monoclinic Ta₇Zn₃Ni₈Os₇O₄₆ (P2₁/c)
functional: ML-r2SCAN+U
remark: without LO-TO splitting
top zone-centre optical mode: 853 cm^-1